| formula | symmetry | method | mh [m_e] |
|---|---|---|---|
| Cs2TaSeBr5 | I4mm, #107 | ML-r2SCAN+rVV10 | 1.60 |
| Na3FeTe2O9 | C2/m | ML-r2SCAN+U | 1.79 |
| ZnLa2RuO6 | P21/c, #14 | ML-r2SCAN | 4.7 |
| IrSe2F | R3m, #160 | ML-r2SCAN+rVV10 | 1.16 |
| AcBaTcO6 | P312, #149 | ML-r2SCAN+U | 3.6 |
| MnC6O6N2H6Te2Br6 | P-1 | ML-r2SCAN+U+rVV10 | 10.9 |
| Zn2Ru3CrO8 | R-3m, #166 | ML-r2SCAN+U | 3.3 |
| Rb8Sr3Ag3Cl29 | P-1, #2 | ML-r2SCAN+rVV10 | 7.8 |
| huntite-type cerium scandium borate | - | ML-r2SCAN+U | 35 |
| Cs2Rb2MgBi2 | R-3m, #166 | ML-r2SCAN+rVV10 | 1.91 |
| In2GaAlTe4 | P3m1, #156 | ML-r2SCAN+rVV10 | 0.38 |
| Ga(KPO4)(K2PO4)·K2O | P21/c, #14 | ML-r2SCAN | 24.4 |